# Neural-network predictions for materials that may not exist (not calculations)

crystal & symmetry & functional & absorption of a small sphere in water (700 to 1350 nm) [μm²/μm³] \\
\hline
GdZr$_{3}$InAg$_{2}$Ge$_{2}$ & P2$_{1}$/m, no. 11 & ML-r2SCAN & 5.0 \\
Sr10Ca8Nb36Al9In3 & P-42m & ML-r2SCAN & 5.4 \\
Ca$_{2}$Pd$_{3}$AuMn$_{4}$ & P$\bar{4}$m2, no. 115 & ML-r2SCAN & 5.3 \\
TiRhIrMg & F$\bar{4}$3m, no. 216 & ML-r2SCAN & 4.1 \\
LuPa$_{2}$O$_{6}$ & P6mm, no. 183 & ML-r2SCAN & 6.0 \\
SrAgGaGe$_{2}$ & P$\bar{3}$1m, no. 162 & ML-r2SCAN & 5.3 \\
Ni$_{6}$Ge$_{2}$P & P$\bar{6}$2m, no. 189 & ML-r2SCAN & 3.7 \\
Ga$_{4}$Fe$_{3}$Co$_{4}$NiB$_{8}$ & Pmmm, no. 47 & ML-r2SCAN & 5.1 \\